PdCs<sub>2</sub>H<sub>6</sub> (Fm-3m) by ML-r²SCAN → modulus of rigidity 5.1 GPa
(101) Cu<sub>3</sub>Tl<sub>2</sub>Se<sub>3</sub> surface (Pmn2<sub>1</sub>) by ML-r2SCAN+rVV10 → E<sub>vac</sub> − E<sub>F</sub> 4.55 eV